These calculated values have been blurred a little, so none is exact

approximate HSE06 predicts that the Pt_Si-Sb_Si pair in c-Si has a fixed-charge binding energy (q = +1) of 0.47 eV.